Estimates, from a fitted model

For each compound: ML-estimated E_g [eV]; ML-estimated enthalpy of formation ΔH_f [eV/atom]; ML-estimated volume per atom [Å³]; ML-estimated Debye temperature [K]; ML-estimated bulk modulus K [GPa]
TiSb4S8, 1.24 -0.54 23 240 31.2
Ge3Ir2Se3, 0.74 -0.55 19.4 310 133
Zn2In3RuCl3O7, 2.15 -1.63 15.8 280 76
Cu2Sn0.6Si0.4S3, 1.41 -0.48 19.1 310 76
Co8Zn2Gd2Ca2O19, 1.66 -2.04 10.3 490 190
YBrO, 5.78 -3.31 20 260 42.9
Hg6As4PbCl6, 1.97 -0.56 26 150 33.1
Ta2NiP2O11, 4.00 -2.63 12.4 470 109